Crystal	Space group	Case	Method	Remark	Result
zinc gold antimonide (Zn2Au3Sb)	Fmmm	-	ML-r2SCAN	-	E_form -0.1 eV atom⁻¹
Be3 N10 Si5 Zn2	P-1	(001) surface plane	ML-r2SCAN	-	surface energy 2.1 J m⁻²
a-Si-Sc-Ti-O-N (cation ratio Si:Sc:Ti = 81:13:6, N/(N+O) = 0.06)	-	-	ML-r2SCAN	a learned potential made the glass	predicted band gap including tail states 3.1 eV
interface between Cd(0001) and RuO2(100)	-	-	ML-r2SCAN+rVV10	this method failed a lab check	W_sep 1.2 J m⁻²
crystalline Ti3HfC4 on amorphous Al2O3 with 7 O/nm² between them	-	-	ML-r2SCAN	a learned potential made the glass	unrelaxed interfacial separation energy per unit area 2.0 J m⁻²
amorphous silicon aluminum oxynitride (Si0.8Al0.2O0.688N0.808)	-	-	ML-r2SCAN with HSE06's shift	a learned potential made the glass; this method failed a lab check	predicted Tauc bandgap Eg 5.1 eV
intermetallic Ca3TaIn6Ag3	P-1	-	ML-r2SCAN	-	predicted energy band gap 0.0 eV
intermetallic Sr6FeSn14Pd11	I-42m	-	ML-r2SCAN+rVV10	-	predicted energy band gap 0.0 eV